Compound  Method  Remark  Formation energy [eV/atom]
amorphous In76Ga14Sn10 oxide  ML-r²SCAN+rVV10  a learned potential made the glass  -1.81
amorphous S39Si8Te53  ML-r²SCAN+rVV10  a learned potential made the glass  -0.05